Machine-learning estimates, not calculations

[estimated HSE06] sinoite (Si2N2O), Ti at a Si site next to interstitial H (remark: shallow levels aren't counted): transition level for -2/-3 relative to the VBM = 6.52 eV
[surrogate HSE06] HfSiO4 (I41/amd), Mg at a site normally held by Si directly beside Ga substituting for Hf: binding energy of the -2 complex = 0.43 eV
[surrogate HSE06] wurtzite GaN, Hf on Ga's site next to interstitial H: charge-neutral pair binding energy = 1.92 eV
[ML-predicted HSE06] 3C-SiC, nearest-neighbor pair of a Sc_C substitution and substitutional boron on the silicon sublattice: defect-pair binding energy for B_Si(0) + Sc_C(+2) → B_Si–Sc_C(+2) = 2.73 eV
[surrogate HSE06] quartz (SiO2) (P3221), interstitial Li next to interstitial Si (remark: shallow levels aren't counted): distance of the +3/+1 level below the conduction band = 4.55 eV
[ML-HSE06] SiGe, ordered as zinc blende (the real alloy is random), complex of a C_Ge substitution and an extra, interstitial Be atom: pair binding energy (C_Ge(0) + Be_i(0) → C_Ge–Be_i(0)) = 0.72 eV
[ML-HSE06] α-quartz GeO2 (P3121), single Zr atom replacing Ge and a vacancy on the Ge sublattice on neighbouring sites (remark: shallow levels aren't counted): (0/-1) level measured from the valence band maximum = 2.93 eV
[ML-estimated HSE06] ZrO2, -6 state of substitutional Be on the Zr sublattice diffusing with a Zr vacancy, monoclinic: rate-limiting migration barrier = 1.89 eV